Surrogate-model predictions for materials that may not exist.

We ran an ML model of a dielectric-dependent hybrid + SOC on the β-Al0.75Ga1.25O3–β-Al0.75In0.5Ga0.75O3 heterointerface grown on β-Al0.25In0.25Ga1.5O3(−201) (remark: this method failed a lab check) and found that its electron barrier from the first layer into the second is -0.27 eV.

We ran ML-r2SCAN on NiPdV2O8 [P-3m1] and found that its bulk modulus is 108 GPa.

When AlSiP3 [Pnma] is calculated with ML-HSE06, the electronic permittivity is 11.3.

We ran an ML model of a learned potential on a-As-Se-Te-Sb (31 at.% Se, 20 at.% Te and 13 at.% Sb, balance As) and found that its density is 4.92 g/cm³.

We ran ML-r2SCAN with HSE06 band edges on a Fe-on-Zn substitution (Fe_Zn) in CuZn2InS4 [I-42m] (remark: further charges may be stable) and found that its transition level above valence band (0/-1) is 2.16 eV.

When a dilute Ti solute in Pt [Fm-3m] is calculated with ML-r2SCAN, the heat of solution from its element is -4.15 eV.

We ran an ML model of a dielectric-dependent hybrid + SOC on La0.5Y0.5InO3/LaGaO3 on LaAl0.75Sc0.25O3(001) (remark: this method failed a lab check) and found that its electron barrier from the first layer into the second is 0.53 eV.

When Mg (0001)/BaO (110) is calculated with ML-r2SCAN+rVV10 (remark: this method failed a lab check), the work of separation is 1.09 J/m².